Estimated by a model fitted to DFT

Compound	Theory	Work of separation [J/m²]
Ta(110)/Ni₃Si(100) stack	estimated r²SCAN+rVV10	5.73